Estimated by a model fitted to DFT

When a complex of phosphorus on the oxygen site and interstitial fluorine in m-hafnium(IV) oxide is calculated with estimated HSE06, the binding energy (positive if they attract) (P_O(+3) + F_i(-1) → P_O–F_i(+2)) is 2.35 eV.
We ran ML-HSE06 on a complex of iron on the silicon site and interstitial fluorine in alpha-quartz silicon(IV) oxide (space group P3_221) and found that its binding energy (positive if they attract) (Fermi level at the conduction band's bottom) is -0.86 eV.
We ran ML-estimated HSE06 on a complex of silicon on the indium site and yttrium on the indium site in CuAu-type InGaAs2 (ordered alloy phase) and found that its binding energy (positive if they attract) (between neutral defects) is 0.04 eV.
When a complex of aluminum on the silicon site and tantalum on the silicon site in zircon-type hafnium(IV) silicate is calculated with surrogate HSE06, the binding energy (positive if they attract) (Al_Si(-1) + Ta_Si(-3) → Al_Si–Ta_Si(-4)) is -0.76 eV.
We ran surrogate HSE06 on C on Si's site next to interstitial N in zinc-blende SiGe (space group F-43m) (an ordered alloy) and found that its binding energy (positive if they attract) (between neutral defects) is 0.83 eV.
When a complex of calcium on the indium site and interstitial hydrogen in cubic diindium trioxide is calculated with ML-predicted HSE06, the binding energy (positive if they attract) (Fermi level at the host's own trapped hole's level) is 0.22 eV.
We ran ML-predicted HSE06 on a complex of zinc on the carbon site and zinc on the carbon site in 4H-carborundum (space group P6_3mc) and found that its binding energy (positive if they attract) (Zn_C(-2) + Zn_C(-1) → Zn_C–Zn_C(-3)) is -0.22 eV.
We ran ML-predicted HSE06 on a complex of copper on the gallium site and zirconium on the gallium site in zinc-blende gallium monoarsenide (space group F-43m) and found that its binding energy (positive if they attract) (Cu_Ga(-1) + Zr_Ga(+1) → Cu_Ga–Zr_Ga(0)) is 0.38 eV.
We ran ML-predicted HSE06 on a complex of yttrium on the hafnium site and interstitial cobalt in monoclinic HfZrO4 (hafnium zirconate) (space group Pc) (ordered alloy phase) and found that its binding energy (positive if they attract) (between neutral defects) is 3.93 eV.
When a complex of gallium on the zirconium site and tungsten on the zirconium site in monoclinic zirconium(IV) oxide is calculated with ML-estimated HSE06, the binding energy (positive if they attract) (Fermi level at mid-gap) is 0.74 eV.
When a complex of iron on the silicon site and phosphorus on the silicon site in β-trisilicon tetranitride is calculated with estimated HSE06, the binding energy (positive if they attract) (Fe_Si(-2) + P_Si(-3) → Fe_Si–P_Si(-5)) is -1.64 eV.
We ran estimated HSE06 on F on O's site next to interstitial Ga in beta-Ga2O3 (space group C2/m) and found that its binding energy (positive if they attract) (F_O(+1) + Ga_i(+1) + 2 e⁻ → F_O–Ga_i(0)) is 0.32 eV.
We ran ML-predicted HSE06 on Fe on W's site next to interstitial C in 2H-WS2 (space group P63/mmc) and found that its binding energy (positive if they attract) (Fermi level at the conduction band's bottom) is 0.9 eV.
When a complex of yttrium on the lanthanum site and zinc on the lanthanum site in A-type lanthanum sesquioxide is calculated with ML-HSE06, the binding energy (positive if they attract) (between neutral defects) is 0.15 eV.
We ran ML-estimated HSE06 on a complex of fluorine on the selenium site and germanium on the zinc site in zinc-blende ZnSe and found that its binding energy (positive if they attract) (Fermi level at the valence band's top) is -0.61 eV.
When a complex of oxygen on the nitrogen site and tellurium on the nitrogen site in wurtzite aluminium nitride (space group P6_3mc) is calculated with surrogate HSE06, the binding energy (positive if they attract) (O_N(-1) + Te_N(+1) → O_N–Te_N(0)) is 1.54 eV.
We ran ML-HSE06 on Fe on Ga's site next to Na on Ga's site in wurtzite GaN (space group P63mc) and found that its binding energy (positive if they attract) (Fermi level at the valence band's top) is 0.46 eV.
We ran ML-estimated HSE06 on a complex of indium on the cadmium site and lanthanum on the cadmium site in zinc-blende cadmium(II) telluride and found that its binding energy (positive if they attract) (In_Cd(+1) + La_Cd(+1) → In_Cd–La_Cd(+2)) is -0.21 eV.
We ran estimated HSE06 on As on O's site next to Ge on Al's site in α-Al2O3 (space group R-3c) and found that its binding energy (positive if they attract) (between neutral defects) is 3.91 eV.
When a complex of lanthanum on the calcium site and lithium on the calcium site in alpha-calcium difluoride is calculated with ML-predicted HSE06, the binding energy (positive if they attract) (La_Ca(+1) + Li_Ca(-1) → La_Ca–Li_Ca(0)) is 0.65 eV.
When a complex of calcium on the aluminum site and gallium on the aluminum site in rhombohedral lanthanum aluminium oxide (space group R-3c) is calculated with ML-HSE06, the binding energy (positive if they attract) (Ca_Al(+2) + Ga_Al(0) → Ca_Al–Ga_Al(+2)) is 0.15 eV.
When a complex of zinc on the yttrium site and an oxygen vacancy in cubic yttrium sesquioxide is calculated with estimated HSE06, the binding energy (positive if they attract) (Zn_Y(-3) + v_O(0) → Zn_Y–v_O(-3)) is 0.99 eV.
When a complex of aluminum on the silicon site and gallium on the silicon site in sinoite (disilicon dinitride oxide) is calculated with ML-HSE06, the binding energy (positive if they attract) (Al_Si(0) + Ga_Si(0) → Al_Si–Ga_Si(0)) is 0.4 eV.
We ran ML-predicted HSE06 on a complex of antimony on the boron site and tantalum on the boron site in cubic boron monoarsenide (space group F-43m) and found that its binding energy (positive if they attract) (Sb_B(+1) + Ta_B(+1) → Sb_B–Ta_B(+2)) is 0.1 eV.
We ran estimated HSE06 on a complex of nitrogen on the oxygen site and tantalum on the indium site in monoclinic InGaZnO4 (indium gallium zinc oxide) (space group P2/m) (ordered alloy phase) and found that its binding energy (positive if they attract) (N_O(-1) + Ta_In(+2) → N_O–Ta_In(+1)) is 1.09 eV.
When a complex of substitutional silver and substitutional antimony in diamond cubic elemental silicon is calculated with ML-predicted HSE06, the binding energy (positive if they attract) (Ag_Si(-2) + Sb_Si(+1) → Ag_Si–Sb_Si(-1)) is 1.09 eV.
When a complex of carbon on the phosphorus site and interstitial beryllium in cubic indium monophosphide (space group F-43m) is calculated with surrogate HSE06, the binding energy (positive if they attract) (C_P(-1) + Be_i(+2) → C_P–Be_i(+1)) is 1.25 eV.
We ran ML-estimated HSE06 on a complex of silver on the magnesium site and carbon on the oxygen site in rock-salt magnesium monoxide and found that its binding energy (positive if they attract) (Fermi level at the conduction band's bottom) is -0.4 eV.